# Surrogate-model predictions (not simulated directly)

a-SiO2/(Lu,Ta)O_x/a-HfO2 (Lu:Ta = 75:25 in the interlayer)
functional: ML-DFT-r2SCAN
remark: a learned potential made the glass; this method failed a lab check; the HfO2 is largely crystalline
ΔV_T: -0.140 V

Mg16AlIn8Ga2Ag6 (space group P4/mmm)
functional: ML-DFT-r2SCAN
plasma energy: 7.21 eV

LuNiZn (space group Pnma)
functional: ML-DFT-r2SCAN
bulk modulus B_0: 105 GPa

SrCrF4 (space group I4/mcm)
functional: ML-r²SCAN+U and HSE06
static dielectric constant: 6.6

glassy Zr0.59Ta0.33H0.08 (density 1.798 g/cm³)
functional: ML-r²SCAN+rVV10
remark: a learned potential made the glass
energy of formation ΔE_f: 0.14 eV per atom

LaAlTeO6 (space group P-31c), (10-10) facet
functional: ML-DFT-r2SCAN
E_surf: 1.28 J/m²

K3BN2 (space group C2/c), (11-1) facet
functional: ML-DFT-r2SCAN
ionization energy: 1.88 eV

Mn3Ge (space group Fm-3m), (100) facet
functional: ML-DFT-r2SCAN
E_surf: 1.48 J/m²